# A fitted model's guesses for real and hypothetical materials

Formula  Space group  Method  Plasma frequency [eV]
Mn4GaSi3  Cmc21  ML-r2SCAN  2.27